Rb2Zn(NO2)2Cl2 (#64); ML-r2SCAN; vt: 1.73 km s⁻¹
Ti3MnNi2Bi13Pb3 (#97); ML-r2SCAN+rVV10; smallest principal Drude plasma energy ħω_p: 2.19 eV
YVCo3 (#156); ML-r2SCAN; interband imaginary permittivity ε″ at 1.25 eV: 38.8
Tl2Si6VCl18 (#148), absolute temperature 300 K; ML-r2SCAN+U; four-phonon percentage of the total scattering rate of heat-carrying phonons: 20.6
Tl3Bi2Cl9 (#167); ML-r2SCAN+rVV10; electron mass parallel to the c-axis: 1.09 m0
interface of In0.0625Al0.125Ga0.8125As with In0.6875Al0.3125As0.625P0.375 grown on GaAs(001); ML-HSE06 with spin–orbit coupling; predicted band gap Eg of In0.0625Al0.125Ga0.8125As: 1.35 eV
BaYbON (#29); ML-r2SCAN; κ_min: 0.614 W/mK
Li3InS3 (#198); ML-r2SCAN; zero-point vibrational energy: 43.7 meV/atom
Rh5Fe2F12 (#12); ML-r2SCAN+U; vt: 1.93 km s⁻¹
Ba3Lu3Sc3Fe13O27 (#143); ML-r2SCAN+U shifted to the HSE06 gap; double refraction for 589 nm light: 0.158
RbYCuSe3 (#11); ML-r2SCAN+rVV10; unscreened free-carrier plasma energy ħω_p: 1.78 eV
Rb2PaI5Cl (#107); ML-r2SCAN with spin–orbit coupling; VB spin-splitting coefficient α: 0.0916 eV Å